Estimates, from a fitted model

Columns: ML-estimated elastic constant c44 [GPa]; ML-estimated melting point [K]; ML-estimated Young modulus [GPa]; ML-estimated isotropic shear modulus [GPa]
TmAl8Pd4 = 64 1551 181 68
Sr<sub>2</sub>TlMg<sub>0.6</sub>Cu<sub>0.4</sub>O<sub>5.24</sub> = 52 1616 125 49.5
C1 Co2 Er1 Si2 (I4/mmm, No. 139) = 77 1821 217 84
C<sub>0.3</sub>Nb<sub>2.7</sub>Al = 100 2028 230 87
Cs2NiCaP6O12 = 21 1192 62 25.1
Mo<sub>0.9</sub>Sn<sub>0.1</sub>Se<sub>2</sub> = 18 1423 75 30.8
Ba2ICl3 = 13 1096 34.7 14.0
Mg<sub>2</sub>Mn = 35 1108 77 30.9
Br<sub>6</sub>PtRb<sub>2</sub> = 8 797 17.8 7.0
SmHg2F5 = 14 892 54 20.3
Zr<sub>0.98</sub>Ho<sub>0.02</sub> = 34 1935 97 36.7
BaRh = 9 1195 38.9 14.4
Mn<sub>2</sub>Si = 100 1528 249 96
K<sub>7</sub>Tc<sub>3</sub>I<sub>19</sub> = 6.6 787 15.2 5.9
TiNi<sub>12</sub> = 120 1595 228 84
CsC<sub>3</sub> = 2.9 1041 22.7 8.8